Rb3KIn2I6 in C2/m by ML-r2SCAN+rVV10 and HSE06 => static relative permittivity 9.6